A fitted model's guesses for known or invented materials

Compound	Theory	Remark	Result
Ba0.5Ca0.5ZrO3/Ba0.5Pb0.5HfO3 on SrTiO3(001)	an ML model of a dielectric-dependent hybrid+SOC	this method failed a lab check	conduction band offset of Ba0.5Pb0.5HfO3 with respect to Ba0.5Ca0.5ZrO3 -0.77 eV
β-Al0.25In0.5Ga1.25O3/β-(Al0.125Ga0.875)2O3 heterostructure grown on β-Al0.5Ga1.5O3(−201)	an ML model of a dielectric-dependent hybrid+SOC	this method failed a lab check	conduction band offset of β-Al0.25Ga1.75O3 with respect to β-Al0.25In0.5Ga1.25O3 0.29 eV